Machine-learning estimates, not calculations

When Sn on the Si site beside N replacing a Si atom in 4H-SiC is calculated with ML-predicted HSE06 (remark: shallow levels aren't counted), the 0/-1 charge-state transition energy above the VBM is 2.5 eV.
We ran ML-HSE06 on Ga occupying one O site paired with Br occupying one O site at nearest-neighbour distance in crystalline InGaZnO4, with Ga and Zn ordered in rows and found that its binding energy (positive if they attract) (Br_O(+1) + Ga_O(0) → Br_O–Ga_O(+1)) is 0.59 eV.
We ran estimated HSE06 on a Cl_i interstitial next to interstitial Mn in diamond cubic Si (remark: shallow levels aren't counted) and found that its ε(+2/+1) above the valence band maximum is 0.51 eV.
When the H interstitial as a nearest neighbour of C at an interstitial site in polar orthorhombic HfO2 is calculated with estimated HSE06, the charge-conserving binding energy for C_i(0) + H_i(+1) → C_i–H_i(+1) is 0.64 eV.
We ran ML-HSE06 on phosphorus in place of one aluminum atom beside a F_O substitution in α-Al2O3 and found that its equilibrium binding energy at mid-gap is -0.78 eV.
When Fe on Hf's site next to N on O's site in Hf0.5Zr0.5O2 in hafnia's polar orthorhombic form, with Hf and Zr in alternate (001) planes is calculated with surrogate HSE06 (remark: shallow levels aren't counted), the transition level above valence band (+1/0) is 2.22 eV.
When a complex of W occupying one Ge site and the Br-on-O substitution at nearest-neighbour separation in alpha-quartz GeO2 (space group P3121) is calculated with surrogate HSE06, the charge-conserving binding energy for Br_O(0) + W_Ge(0) → Br_O–W_Ge(0) is 0.71 eV.
When P on Cd's site next to interstitial Co in zinc-blende CdTe is calculated with ML-estimated HSE06 (remark: shallow levels aren't counted), the ε(+1/0) − E_V is 0.87 eV.
When Sn substituting for Ti next to an O interstitial in rutile TiO2 is calculated with ML-predicted HSE06 (remark: shallow levels aren't counted), the 0/-2 level, VBM-referenced is 1.93 eV.
We ran ML-predicted HSE06 on a complex of Ti occupying one Sn site and a vacancy on the Sn sublattice at nearest-neighbour separation in α-SnO (space group P4/nmm) (remark: shallow levels aren't counted) and found that its -1/-2 level relative to the VBM is 0.16 eV.
When a Fe interstitial beside substitutional P on the B sublattice in zinc-blende BAs is calculated with ML-estimated HSE06, the binding energy of the +2 complex is 0.1 eV.
We ran ML-estimated HSE06 on Be occupying one In site in the first coordination shell of the Zr_In substitutional defect in bixbyite In2O3 and found that its binding energy for all-neutral constituents is 1.99 eV.